two-layer ZnPSe3 slab / ML-r2SCAN+rVV10 (remark: this method failed a lab check) / interfacial work of separation 0.260 J m-2
Au(Cu) alloy at 550 K / ML-r2SCAN meta-GGA / Gibbs energy of GB segregation -0.15 eV
C6H18HgMgN4Sb2Se5 (P-1) / ML-HSE06 hybrid DFT / predicted band-gap energy 2.70 eV
ScIrAl (Cmcm) / ML-r2SCAN meta-GGA / predicted band-gap energy 0.00 eV
InGaAs (In content 31.25%)/MgSSe (Se content 75%) heterojunction on InP(110) / ML-HSE06 with spin–orbit coupling (remark: this method failed a lab check) / conduction-band offset (MgS0.25Se0.75 minus In0.3125Ga0.6875As) 1.03 eV
PdPtSn (P21/m) / ML-r2SCAN meta-GGA / ω_p 5.19 eV
Hf29N31 (P4/mmm) / ML-r2SCAN meta-GGA / heat of formation -1.90 eV per atom
Li3PuTl4I9Br2 (P-1) / ML-r2SCAN+rVV10 / heat of formation -1.06 eV per atom
osmium(10-10) on top of NiSi3P4(100) / ML-r2SCAN+rVV10 with HSE06 band edges (remark: this method failed a lab check) / n-type SBH 0.52 eV
ScP2O7 (P21) / ML-r2SCAN+U+rVV10 / heat of formation -2.62 eV per atom
LuSbO4 (I41/a), native lutetium interstitial / ML-HSE06 hybrid DFT (remark: further charges may be stable) / E(0/-1) - E_VBM 4.06 eV
Co3Al on amorphous silica / ML-r2SCAN meta-GGA (remark: a learned potential made the glass) / rigid work of separation 0.89 J m-2
CsScMo2O8 (P21) / ML-r2SCAN meta-GGA / effective mass of electrons 3.6 mₑ
Cd3Pb on amorphous alumina, interfacial oxygen 7 nm⁻² / ML-r2SCAN meta-GGA (remark: a learned potential made the glass) / rigid work of separation 2.62 J m-2
Ba2MgAu4Ta3 (P-4m2) / ML-r2SCAN meta-GGA / ω_p 2.80 eV
Ga3VO6 (P-1) / ML-r2SCAN+U / hole eff. mass 12.9 mₑ